Values estimated by a neural network for real and hypothetical materials (not calculations):

- Ni2In deposited on c-BN(001): ML-r2SCAN with HSE06 band edges (remark: this method failed a lab check) electron barrier height 3.4 eV
- N2 Sc1 Sn1 (I41/amd), (100) face: ML-r²SCAN vacuum work function 3.4 eV
- Pb(001) on top of MoO2(100): ML-r2SCAN+rVV10 (remark: this method failed a lab check) ideal work of separation (W_sep) 0.7 J m⁻²
- GdMnPO (P4/nmm), (101) surface, from the bulk band edges: ML-r²SCAN ionisation energy 4.2 eV
- Hf0.47In0.25Mg0.21Sn0.07O1.665 glass: ML-r²SCAN (remark: a learned potential made the glass) static relative permittivity 17
- half-Heusler YNiSb(110) covered by orthorhombic CaTiO3(100): ML-r2SCAN+rVV10 (remark: this method failed a lab check) separation work 1.5 J m⁻²
- Hg4 Mg1 S5 (I-4m2), Hg_Mg + Mg_Hg antisite pair, charge: 0: ML-r2SCAN+rVV10 energy cost of swapping two nearby atoms -0.1 eV
- La2 Mg1 O6 Pt1 (P21/c), N-for-O substitution (NO): ML-r2SCAN with HSE06 band edges (remark: further charges may be stable) transition level ε(0/-) measured from the VBM 1.8 eV